Rough figures, taken from calculations and perturbed at random.

Note that the approximate DFT (r2SCAN) barrier to long-range migration in three dimensions for Ti migration by the interstitial mechanism in CdTe (F-43m, zinc-blende, charge +2, unpaired electrons: 2) is 0.85 eV.
With approximate hybrid DFT (HSE06), the migration energy (E_m) parallel to [0 0 1] for Ga migration by the interstitial mechanism in GeO2 (P3121, α-quartz, charge +3) is 0.5 eV.
As for N_i diffusion in zircon-type hafnium silicate (q = +3), the barrier to long-range migration in three dimensions with approximate DFT (r2SCAN) comes out at about 2.69 eV.
For the migration barrier in the (0 0 1) plane of La_i diffusion in ordered zinc-blende In0.5Ga0.5As (q = +3), approximate DFT (r2SCAN) yields 0.79 eV.
The approximate DFT (r2SCAN) migration barrier in the (0 0 1) plane for Mn_i diffusion in hexagonal boron nitride (q = +2, unpaired electrons: 5) is about 0.61 eV.
In this work, the migration energy (E_m) parallel to [0 0 1] for Na_i diffusion in zircon-type ZrSiO4 (q = +1) at the approximate hybrid DFT (HSE06) level is 0.2 eV.
The approximate hybrid DFT (HSE06) result for the migration energy (E_m) parallel to [0 0 1] of Au_i diffusion in β-silicon nitride (q = -1) is about 0.5 eV.
The predicted barrier to long-range migration in three dimensions for Cu_i diffusion in bixbyite indium oxide (q = +1), using approximate hybrid DFT (HSE06), is about 0.17 eV.
The migration energy (E_m) parallel to [1 0 1] that approximate DFT (r2SCAN) assigns to Pt migration by the interstitial mechanism in ZrO2 (P21/c, monoclinic, charge +2) is 4.04 eV.
For Sb migration by the interstitial mechanism in Ga2O3 (C2/m, β-phase, charge +5) (remark: r2SCAN's barrier changed by +0.42 eV from the smaller supercell to the larger, so it may not be converged in the cell's size; In r2SCAN a form with the displaced host atom further from the guest, or the host further rearranged, lies up to 0.7 eV below the lowest compact form; The r2SCAN search in 90 sites also met a path whose top is at only about 1.3 eV), the migration energy (E_m) parallel to [0 0 1] at the approximate DFT (r2SCAN) level of theory is about 1.8 eV.
The approximate hybrid DFT (HSE06) migration barrier in the (0 0 1) plane for Pd_i diffusion in tetragonal tin monoxide (q = 0) is about 0.6 eV.
